| compound | space group | system | theory | remark | result |
|---|---|---|---|---|---|
| AgAlS2 | I-42d | (102) surface | ML-r²SCAN | - | estimated gap at face 2.0 eV |
| amorphous Ba30Zr29Si24Zn17 oxide | - | - | ML-r2SCAN with HSE06's shift | a learned potential made the glass; this method failed a lab check | refractive index at 633 nm 1.85 |